Machine-learning estimates (not calculations).

ML-r2SCAN + SOC run on triclinic K5Y2Sn4O13F (P1) finished: SOC-induced spin-splitting parameter α (conduction band) = 0.0613 eV Å
ML-r2SCAN + SOC run on orthorhombic Y2AlAgSnTe2Se4 (Cmcm) finished: SOC-induced spin-splitting parameter α (conduction band) = 0.0000 eV Å
ML-r2SCAN + SOC run on orthorhombic NaSiAuSe2 (Cmme) finished: SOC-induced spin-splitting parameter α (conduction band) = 0.0000 eV Å
ML-r2SCAN + SOC run on Rb12Li7Bi3F28 (Fm-3m) finished: SOC-induced spin-splitting parameter α (conduction band) = 0.0000 eV Å
ML-r2SCAN + SOC run on monoclinic SmBiAsClO4 (P2_1) finished: SOC-induced spin-splitting parameter α (conduction band) = 0.6141 eV Å
ML-r2SCAN + SOC run on La2Mg2BiAsO9 (P42/mmc) finished: SOC-induced spin-splitting parameter α (conduction band) = 0.0000 eV Å
ML-r2SCAN + SOC run on cubic Fr2NaScF6 (Fm-3m) finished: SOC-induced spin-splitting parameter α (conduction band) = 0.0000 eV Å
ML-r2SCAN + SOC run on orthorhombic AgLiMnSnSe4 (Pmm2) finished: SOC-induced spin-splitting parameter α (conduction band) = 0.1148 eV Å
ML-r2SCAN + SOC run on monoclinic CsKSiO3 (C2/m) finished: SOC-induced spin-splitting parameter α (conduction band) = 0.0000 eV Å
ML-r2SCAN + SOC run on cubic potassium hydride (Fm-3m) finished: SOC-induced spin-splitting parameter α (conduction band) = 0.0000 eV Å
ML-r2SCAN + SOC run on Pb2P2Te4S (P-3m1) finished: SOC-induced spin-splitting parameter α (conduction band) = 0.0000 eV Å
ML-r2SCAN + SOC run on MgMnZn2Te4 (P21/c) finished: SOC-induced spin-splitting parameter α (conduction band) = 0.0001 eV Å
ML-r2SCAN + SOC run on cubic Cs4CdTe3 (P2_13) finished: SOC-induced spin-splitting parameter α (conduction band) = 0.0828 eV Å
ML-r2SCAN + SOC run on monoclinic YP3O6 (P2_1/m) finished: SOC-induced spin-splitting parameter α (conduction band) = 0.0000 eV Å
ML-r2SCAN + SOC run on orthorhombic SrRh2O4 (Pmmn) finished: SOC-induced spin-splitting parameter α (conduction band) = 0.0000 eV Å
ML-r2SCAN + SOC run on triclinic Si18H16F4N2 (P-1) finished: SOC-induced spin-splitting parameter α (conduction band) = 0.0000 eV Å
ML-r2SCAN + SOC run on BaGa3VO8 (Cm) finished: SOC-induced spin-splitting parameter α (conduction band) = 0.0694 eV Å
ML-r2SCAN + SOC run on monoclinic Li3Zr2NaSe6 (C2/m) finished: SOC-induced spin-splitting parameter α (conduction band) = 0.0000 eV Å
ML-r2SCAN + SOC run on triclinic C14H18N4O2 (P-1) finished: SOC-induced spin-splitting parameter α (conduction band) = 0.0000 eV Å
ML-r2SCAN + SOC run on monoclinic B10H16ClCuGe4S2 (C2/c) finished: SOC-induced spin-splitting parameter α (conduction band) = 0.0000 eV Å
ML-r2SCAN + SOC run on Zn2SiO4 (R-3) finished: SOC-induced spin-splitting parameter α (conduction band) = 0.0000 eV Å
ML-r2SCAN + SOC run on cubic Pd2Sc2O7 (Fd-3m) finished: SOC-induced spin-splitting parameter α (conduction band) = 0.0000 eV Å
ML-r2SCAN + SOC run on tetragonal TlDy2O4F (P4/mmm) finished: SOC-induced spin-splitting parameter α (conduction band) = 0.0000 eV Å
ML-r2SCAN + SOC run on Cs5LuW4O16 (I41/a) finished: SOC-induced spin-splitting parameter α (conduction band) = 0.0000 eV Å